Within ML-r²SCAN+rVV10, a TiGa$_{3}$(001) (I4/mmm)/YPO$_{4}$(110) (I4$_{1}$/amd) junction, fit 2 is found to have a shortest interatomic distance across the interface of 2.1 Å.
an InVO$_{4}$(010) (Cmcm)/BaMg$_{2}$Sb$_{2}$(0001) (P-3m1) junction was studied in ML-r²SCAN+rVV10, where its shortest interatomic distance across the interface equals 1.9 Å.
P42/ncm AuBr(001) on P-3m1 BaMg2Sb2(10-11), fit 2 was studied in ML-r²SCAN+rVV10, where its shortest interatomic distance across the interface equals 2.8 Å.
Within ML-r²SCAN+rVV10, Im-3m Na(110) on C2/c CaGa4O7(100) is found to have a shortest interatomic distance across the interface of 2.2 Å.
a Ra(111) (Im-3m)/Ba$_{2}$ZrO$_{4}$(001) (I4/mmm) junction was studied in ML-r²SCAN+rVV10, where its shortest interatomic distance across the interface equals 2.7 Å.
a MnO(100) (Fm-3m)/Ta$_{2}$O$_{5}$(110) (C2/c) junction was studied in ML-r²SCAN+rVV10, where its shortest interatomic distance across the interface equals 2.0 Å.
Within ML-r²SCAN+rVV10, a Pt(111) (Fm-3m)/BaCO$_{3}$(100) (Pnma) junction is found to have a shortest interatomic distance across the interface of 2.1 Å.
a NaBr(100) (Fm-3m)/Ti$_{3}$Se$_{4}$(10-10) (P6$_{3}$/m) junction was studied in ML-r²SCAN+rVV10, where its shortest interatomic distance across the interface equals 2.7 Å.